| formula | symmetry | theory | low-frequency dielectric constant |
|---|---|---|---|
| scandium vanadium gallium oxide (Sc2VGaO7) | C2221, No. 20 | ML-r2SCAN+U | 35.0 |
| Sr8Tl4Si3Te6Se2 | P-1 | ML-HSEsol | 18.1 |
| Li5ZnGeN3Cl2 | Immm, No. 71 | ML-DFT (r2SCAN) | 10.3 |
| RbY2BiF10 | Pnma | ML-r2SCAN and HSE06 | 11.5 |
| Ba3Si2Po6 | R-3c, No. 167 | ML-DFT (r2SCAN) | 13.8 |
| Na5Ti3CrAsS10 | C2, No. 5 | ML-DFT (r2SCAN) | 28.8 |
| Ca2SnO2S2 | C2/m, No. 12 | ML-DFT (r2SCAN) | 17.9 |
| sodium hafnium magnesium oxide (Na12Hf3Mg2O14) | P1, No. 1 | ML-DFT (r2SCAN) | 11.0 |
| ZnS2 | P-421m | ML-hybrid DFT (HSE06) | 7.5 |
| gadolinium arsenate (GdAsO4) | P21, No. 4 | ML-HSEsol | 11.1 |
| VOCl3 | C2, No. 5 | ML-r2SCAN and r2SCAN+rVV10 | 5.15 |
| K4P2S6·4H2O | P21/c, No. 14 | ML-DFT (r2SCAN) | 6.7 |
| hafnium tin oxide (Hf3SnO8) | R-3, No. 148 | ML-r2SCANh | 18.6 |
| K2Hf3O6(O2) | P-1, No. 2 | ML-hybrid DFT (HSE06) | 9.9 |
| MgRbMoF6 | P-31c | ML-r2SCAN+U and HSE06 | 4.94 |
| Al4CrInB4Cl14 | P312 | ML-r2SCAN+U and HSE06 | 6.7 |
| sodium iron sulfide (NaFeS2) | C2/m, No. 12 | ML-r2SCAN and r2SCAN+rVV10 | 10.5 |
| sodium dysprosium telluride (NaDyTe2) | R-3m, No. 166 | ML-r2SCAN and r2SCAN+rVV10 | 13.8 |
| calcium zinc sulfide (CaZnS2) | Pnma, No. 62 | ML-DFT (r2SCAN) | 14.7 |
| indium aluminum antimonide (InAl3Sb4) | P-43m, No. 215 | ML-HSEsol | 12.0 |
| KNaNdTaO5 | P4/nmm | ML-DFT (r2SCAN) | 12.1 |
| potassium manganese fluoride (K3Mn2F7) | I4/mmm, No. 139 | ML-r2SCAN+U and HSE06 | 10.3 |
| cadmium magnesium telluride (CdMg3Te4) | P-43m, No. 215 | ML-r2SCAN and r2SCAN+rVV10 | 8.0 |
| Sr3Li5Ag7Ge3Te9Se6 | C2/c, No. 15 | ML-DFT (r2SCAN) | 17.1 |